Estimates for ideal, clean interfaces

surrogate r2SCAN+rVV10 run on Ta2C(0001) (P-3m1)/MnAl(001) (P4/mmm) junction finished: work of separation = 4.66 J/m²
surrogate r2SCAN+rVV10 run on Sr(001) in contact with NbC(110) (rock salt type) (remark: this method has passed no lab check, and failed one on pairs that react) finished: work of separation = 2.42 J/m²
surrogate r2SCAN+rVV10 run on V3Sn(110) (Pm-3n)/ZrO2(110) (Pca2_1) junction (remark: this method failed a lab check: work of separation) finished: work of separation = 3.15 J/m²
surrogate r2SCAN+rVV10 run on W2C(101) (Pbcn)/NbB2(10-11) (P6/mmm) junction finished: work of separation = 3.85 J/m²
surrogate r2SCAN+rVV10 run on NbN(10-10) (P-6m2)/PtSi(011) (Pnma) junction finished: work of separation = 1.64 J/m²
surrogate r2SCAN+rVV10 run on YMg(110) (Pm-3m)/Ta2GaC(0001) (P6_3/mmc) junction finished: work of separation = 3.31 J/m²
surrogate r2SCAN+rVV10 run on ZnF2(101) (P4_2/mnm)/As2SO6(001) (P2_12_12) junction finished: work of separation = 0.56 J/m²
surrogate r2SCAN+rVV10 run on I41/amd Sn(110) on Fd-3m Fe3O4(100) finished: work of separation = 1.04 J/m²